crystal & space group & functional & result \\
\hline
Hf12H4S7 & #51 & ML-r2SCAN meta-GGA & elastic stiffness C11 220 GPa \\
Zn4Pd15Al & P4/mmm & ML-r2SCAN meta-GGA & formation energy with SOC -0.4 eV atom⁻¹ \\
Sc2GaTe & #63 & ML-r2SCAN+rVV10 & vibrational free energy F_vib at T = 298 K -24 meV atom⁻¹ \\
CaTl2 & #194 & ML-optB86b-vdW & net magnetic moment μ 0.00 Bohr magnetons per atom \\